La2NaO6Sb (P2_1/c, No. 14) by ML-r²SCAN → formation energy from the elements -2.82 eV atom⁻¹